RhNiGe (#139); ML-r2SCAN; transverse wave speed c$_T$ 2.72 km s⁻¹
PbNb2O6 (C2/m); ML-r2SCAN; transverse wave speed c$_T$ 2.69 km s⁻¹
BaAlGe5O2N7 (P1); ML-r2SCAN; transverse wave speed c$_T$ 3.58 km s⁻¹
Ti$_8$GeSi$_7$ (#2); ML-r2SCAN; transverse wave speed c$_T$ 4.76 km s⁻¹
Y$_5$Mg$_4$Ni (#123); ML-r2SCAN; transverse wave speed c$_T$ 2.52 km s⁻¹
Ta5S8 (C2/m); ML-r2SCAN+rVV10; transverse wave speed c$_T$ 2.51 km s⁻¹
LaZn8Ag11S (P4/mmm); ML-r2SCAN; transverse wave speed c$_T$ 1.71 km s⁻¹
HfZr3Ta16Au4 (P6/mmm); ML-r2SCAN; transverse wave speed c$_T$ 2.23 km s⁻¹
CaTi$_6$Bi$_8$ (#225); ML-r2SCAN; transverse wave speed c$_T$ 2.02 km s⁻¹
W2Fe3Si (P63/mmc); ML-r2SCAN; transverse wave speed c$_T$ 3.35 km s⁻¹
Ce(HPO$_3$)$_2$ (#164); ML-r2SCAN+rVV10; transverse wave speed c$_T$ 2.37 km s⁻¹
CuAs$_2$S$_6$ (#15); ML-r2SCAN; transverse wave speed c$_T$ 1.88 km s⁻¹
Nb3Ir4 (Immm); ML-r2SCAN; transverse wave speed c$_T$ 2.74 km s⁻¹
Sr$_4$Al$_6$O$_{13}$ (#47); ML-r2SCAN; transverse wave speed c$_T$ 3.96 km s⁻¹
PtAuSn (#186); ML-r2SCAN; transverse wave speed c$_T$ 1.36 km s⁻¹
BaPdAg2 (Cmcm); ML-r2SCAN; transverse wave speed c$_T$ 1.58 km s⁻¹
GaSi$_2$ (#141); ML-r2SCAN; transverse wave speed c$_T$ 3.52 km s⁻¹
BaHfF$_6$ (#2); ML-r2SCAN; transverse wave speed c$_T$ 1.99 km s⁻¹
Ra$_2$ZnSb$_2$ (#72); ML-r2SCAN+rVV10; transverse wave speed c$_T$ 1.65 km s⁻¹
Li$_2$Cr$_3$SiTe$_8$ (#166); ML-r2SCAN; transverse wave speed c$_T$ 1.67 km s⁻¹
Mg$_2$CuAl$_3$ (#166); ML-r2SCAN; transverse wave speed c$_T$ 3.69 km s⁻¹
Sc$_5$SnSe$_4$ (#87); ML-r2SCAN; transverse wave speed c$_T$ 3.02 km s⁻¹
Ta$_7$Mn (#65); ML-r2SCAN; transverse wave speed c$_T$ 1.99 km s⁻¹
Y5AlNi3Pd (Pmmm); ML-r2SCAN; transverse wave speed c$_T$ 2.32 km s⁻¹